KRb3Na4In2Co6O8 (Cm, #8) by ML-DFT-r2SCAN -> hole effective mass mp* 7 m_e
SnGe3S4 (Pm, #6) by ML-r2SCAN+rVV10 -> hole effective mass mp* 0.6 m_e
Zn3AlAs3 (P63mc, #186) by ML-r2SCAN+rVV10 -> hole effective mass mp* 0.4 m_e
CaLa2ThN4 (I4/mmm, #139) by ML-HSE06 with spin-orbit coupling where it matters, averaged at 300 K, over all directions -> ⟨mh*⟩ (HSE06) 0.6 m_e
NiSb2Se4 (P21/c, #14) by ML-r2SCAN+rVV10 -> hole effective mass mp* 1.0 m_e
KNaMnH9 (Pnma, #62) by ML-DFT-r2SCAN -> hole effective mass mp* 10 m_e
Na7TbPb3S8 (Fd-3m) by ML-DFT-r2SCAN -> hole effective mass mp* 1.1 m_e
K3V2MoO8 (P1, #1) by ML-r2SCAN+U -> hole effective mass mp* 6 m_e
C6H8N4 (P21/c) by ML-DFT-r2SCAN -> hole effective mass mp* 4 m_e
BiF3 (P63/mmc, #194) by ML-DFT-r2SCAN -> hole effective mass mp* 2.2 m_e
K4AsBr (I41/amd) by ML-r2SCAN+rVV10 -> hole effective mass mp* 4 m_e
Li4BeN2 (R-3m) by ML-DFT-r2SCAN -> hole effective mass mp* 1.7 m_e
Cs2SrCdF6 (Fm-3m, #225) by ML-DFT-r2SCAN -> hole effective mass mp* 2.4 m_e
Ti(H2PS4)(PS4) (P21/c) by ML-r2SCAN+rVV10 -> hole effective mass mp* 2.2 m_e
KLiS (Pnma, #62) by ML-r2SCAN+rVV10 -> hole effective mass mp* 1.7 m_e
BiAsTe3 (P1, #1) by ML-r2SCAN+rVV10, without spin-orbit coupling, averaged at 300 K, over all directions -> average effective mass of holes 0.5 m_e